Machine-learning estimates, not calculations

- rock-salt MgO, Na occupying one Mg site immediately neighbouring interstitial Ni: ML-predicted HSE06 (remark: shallow levels aren't counted) ε(+2/+1) measured down from the conduction band edge 5.61 eV
- orthorhombic Si2N2O, P on Si's site next to Zr on Si's site: estimated HSE06 (remark: shallow levels aren't counted) transition level below conduction band (-1/-3) 0.62 eV
- zinc-blende GaSb, nearest-neighbour configuration of substitutional F on the Sb site and Fe at a site normally held by Ga: estimated HSE06 (remark: shallow levels aren't counted) E_C − ε(+1/-1) 0.27 eV
- bulk 2H-MoS2, Al_Mo-Li_Mo pair: ML-predicted HSE06 (remark: shallow levels aren't counted) 0/-1 level below the conduction band minimum 1.33 eV
- HfO2 in Pca21, Sn at a site normally held by Hf paired with Ca substituting for Hf at nearest-neighbour distance: surrogate HSE06 (remark: shallow levels aren't counted) 0/-2 transition level relative to the CBM (downward) 4.82 eV
- 2H-WS2, Ba on W's site next to interstitial O: ML-estimated HSE06 (remark: shallow levels aren't counted) transition level below conduction band (0/-1) 0.81 eV
- 4H-SiC in P63mc, Ba-on-C substitution with the Ga-on-Si substitution as its nearest neighbour: ML-HSE06 (remark: shallow levels aren't counted) transition level below conduction band (+2/+1) 3.03 eV
- c-In2O3, Ge on In's site next to Na on In's site: ML-estimated HSE06 (remark: shallow levels aren't counted) energy of the 0/-1 transition below the conduction band bottom 1.78 eV
- β-Ga2O3, C at an O site next to Mn on the Ga site: ML-estimated HSE06 (remark: shallow levels aren't counted) transition level below conduction band (+3/+2) 1.65 eV
- cubic ZnTe, N_Te-W_Zn pair: estimated HSE06 (remark: shallow levels aren't counted) distance of the +1/0 level below the conduction band 1.3 eV
- wurtzite GaN, nearest-neighbor pair of interstitial Ni and substitutional C on the Ga sublattice: estimated HSE06 (remark: shallow levels aren't counted) ε(+2/+1) measured down from the conduction band edge 1.97 eV
- zinc-blende ZnS, P-on-S substitution paired with the Br_S substitutional defect at nearest-neighbour distance: ML-estimated HSE06 (remark: shallow levels aren't counted) +1/0 level below the conduction band minimum 2.99 eV
- C in Fd-3m, complex of an Al_C substitution and a F_i interstitial: estimated HSE06 (remark: shallow levels aren't counted) charge transition level (0/-1) below the conduction band minimum 3.62 eV
- crystalline InGaZnO4, with Ga and Zn ordered in rows, nearest-neighbor pair of a Re_Ga substitution and lithium at a zinc site: ML-predicted HSE06 (remark: shallow levels aren't counted) +3/+2 transition level relative to the CBM (downward) 1.42 eV
- α-quartz SiO2, substitutional Hf on the Si site as a nearest neighbour of S on the O sublattice: estimated HSE06 (remark: shallow levels aren't counted) E_C − ε(+3/+2) 7.31 eV
- zinc-blende GaP in F-43m, K on Ga's site next to interstitial Ni: ML-estimated HSE06 (remark: shallow levels aren't counted) distance of the -1/-2 level below the conduction band 0.93 eV
- rutile GeO2, S_O substitutional defect and the Al_Ge substitutional defect side by side: ML-estimated HSE06 (remark: shallow levels aren't counted) charge transition level (+1/0) below the conduction band minimum 2.48 eV
- Hf0.5Zr0.5O2 in hafnia's polar orthorhombic form, with Hf and Zr in alternate (001) planes, nearest-neighbor pair of an extra, interstitial Hf atom and substitutional Al on the Zr sublattice: estimated HSE06 (remark: shallow levels aren't counted) energy of the -2/-3 transition below the conduction band bottom 0.21 eV
- monoclinic ZrO2, Se-on-O substitution and substitutional Ge on the Zr site on neighbouring sites: estimated HSE06 (remark: shallow levels aren't counted) E_C − ε(+2/0) 3.5 eV